CaCr2Se4 [Pmmn] by ML-r2SCAN and HSE06 → ε_ion 4.27
Ca1 Cl4 Fr2 [P4/mmm, #123] by ML-r2SCAN and r2SCAN+rVV10 → ε_ion 4.19
Ca1 O7 P2 Pt1 [Imma, #74] by ML-DFT-r2SCAN → ε_ion 4.9
Fe2 O4 Sc1 [Pm, #6] by ML-r2SCAN+U and HSE06 → ε_ion 20.4
Ag2 O2 S1 Sc2 Se1 [I4̄, #82] by ML-DFT-r2SCAN → ε_ion 13.0
As2 Co2 O8 Sr1 [P1, #1] by ML-r2SCAN+U and HSE06 → ε_ion 8.8
As2 Ga1 Li3 Mo2 O14 [P1̄, #2] by ML-DFT-r2SCAN → ε_ion 12.4
Li2 S4 Si1 Sr1 [I4̄2m, #121] by ML-DFT-r2SCAN → ε_ion 4.53
As1 Ge1 N3 [P2₁/c, #14] by ML-r2SCAN and r2SCAN+rVV10 → ε_ion 3.93
Cl5 H5 La2 Mg1 Ra1 [I4₁md, #109] by ML-DFT-r2SCAN → ε_ion 7.5
Al2Se2S [Imm2] by ML-r2SCAN and r2SCAN+rVV10 → ε_ion 2.63
La1 Nd2 O9 Y3 [P3̄c1, #165] by ML-DFT-r2SCAN → ε_ion 15.1
O6 Th1 Ti2 [C2/c, #15] by ML-DFT-r2SCAN → ε_ion 28.1
O6 Sn1 Ta2 [R3m, #160] by ML-DFT-r2SCAN → ε_ion 62
As2 Hf2 O16 Sn1 Sr1 Ta2 [P2₁/c, #14] by ML-DFT-r2SCAN → ε_ion 17.8
Ni2VSbO6 [P21/c] by ML-r2SCAN+U and HSE06 → ε_ion 10.3
Ag2 Cd1 S4 Si1 [I4̄2m, #121] by ML-DFT-r2SCAN → ε_ion 3.15
Ca2 Er2 O12 Ti3 Zn1 [P1, #1] by ML-DFT-r2SCAN → ε_ion 61
Mg2Zr4O9F2 [C2/m] by ML-DFT-r2SCAN → ε_ion 13.1
V3O7(OH) [P21/m] by ML-r2SCAN+U and HSE06 → ε_ion 11.9
CaLaTaO5 [C2/c] by ML-DFT-r2SCAN → ε_ion 25.0
C₁₂H₁₂N₄ [C2/c, #15] by ML-r2SCAN+rVV10 and HSE06 → ε_ion 0.47
La1 Mn4 O14 Y3 [P1̄, #2] by ML-DFT-r2SCAN → ε_ion 20.4
Ge1 Pt1 S2 Se1 [P2₁/m, #11] by ML-DFT-r2SCAN → ε_ion 1.24